Machine-learning estimates for possibly hypothetical materials (not calculations).

| formula | space group | case | functional | remark | result |
|---|---|---|---|---|---|
| Ba₄YMn₃O₉ | Pm3̄n | - | ML-DFT-r2SCAN | - | bulk modulus 107 GPa |
| C₈H₃Cl₂FN₂ | P2₁/c | substitutional O on the F site | an ML model of the study of a defect (r2SCAN+rVV10, against HSE06's band edges) | further charges may be stable | defect formation energy at mid-gap under the most favorable growth conditions 1.03 eV |
| WReB₂ | I4₁md | - | ML-DFT-r2SCAN | - | G 185 GPa |
| Fm-3m Al(111) on I-4 ZnAl2Te4(100) | - | - | ML-r2SCAN+rVV10 with HSE06 band edges | this method failed a lab check | Schottky barrier height for electrons 1.15 eV |
| MgCdS₂ | Pna2₁ | temperature: 300 | ML-r2SCAN+rVV10 | - | isotopically pure average lattice thermal conductivity at 300 K (r2SCAN, BTE) 6.4 W/(m K) |
| Ga₁₁Ge₂₁S₆₈ glass | - | - | ML-DFT-HSE06 | a learned potential made the glass | predicted gap without tail states 2.82 eV |
| amorphous Ti61B30Bi9 oxide | - | - | ML-r2SCAN+rVV10 | a learned potential made the glass | gravimetric density 4.01 g cm⁻³ |
| HfTe₂ | P6₃mc | - | ML-DFT-r2SCAN | - | bare plasma frequency ω_pl 1.16 eV |
| La₂SCl₄ | C2/c | pair of Cl_S and S_Cl antisite defects, charge: 0 | ML-DFT-r2SCAN | - | formation energy of a close antisite pair 0.59 eV |
| interface between Mo(110) and SrHfO₃(001) | - | - | ML-r2SCAN+rVV10 | this method failed a lab check | reversible work per unit area to separate the interface into two free surfaces 1.94 J m-2 |
| Ca₄Ta₂O₉ | P3̄c1 | interstitial Ca (Caᵢ) diffusion, ion charge: 2, path: the easiest | ML-r2SCAN on a learned potential's paths | - | migration barrier 1.22 eV |
| Pm3̄m KMgF₃(110) with an I4̄2d AgAlS₂(101) overlayer | - | - | ML-r2SCAN+rVV10 | this method failed a lab check | work per unit area to separate the interface into two free surfaces 0.90 J m-2 |